At the ML-r2SCAN+rVV10 with HSE06 band edges level, a Gd-on-Tl substitution (Gd_Tl) in AgTlTe (Pnma) (in the growth regime where the defect forms most readily) (remark: further charges may be stable) shows an energy of defect formation with the Fermi level at the gap centre of 1.46 eV.
At the ML-r2SCAN+rVV10 level, AgYTeSe (P-1) (temp. 300 K) shows a kL (no isotope scattering) of 0.96 W m⁻¹ K⁻¹.
At the ML-DFT (r2SCAN) level, ZnAl2LiBO7 (Fdd2) shows a bulk modulus of 125 GPa.
According to ML-DFT (r2SCAN), Cr4GaAuS8 (F-43m) has a predicted bandgap of 0.80 eV.
At the ML-DFT (r2SCAN) level, amorphous Cu52Si48 oxide (remark: a learned potential made the glass) shows a zero-frequency dielectric constant of 6.94.
According to ML-DFT (r2SCAN), SnZnMn2Y6Se5S8 (Fmm2) (temp. 300 K) has a kL (no isotope scattering) of 1.15 W m⁻¹ K⁻¹.
At the ML-r2SCANh level, Mg2Cs3Cl7 (I4/mmm) shows a high-frequency relative permittivity of 2.67.
According to ML-B3LYP, PbIn2O4 (Pnma) (remark: without LO-TO splitting) has a top zone-centre optical mode of 612 1/cm.
According to ML-DFT (r2SCAN), the Bi3PbTl4(001) surface (P4/mmm) has a vacuum work function of 3.72 eV.
According to ML-DFT (r2SCAN), Sn2Ti5C3 (R-3m) has a plasma frequency ωp of 4.04 eV.
According to ML-r2SCAN+rVV10, the Bi3PbTe6(02-21) surface (R-3m) has a vacuum work function of 4.88 eV.
At the ML-hybrid DFT (HSE06) level, VCu2NiO6 (C2/c) shows a predicted bandgap of 1.69 eV.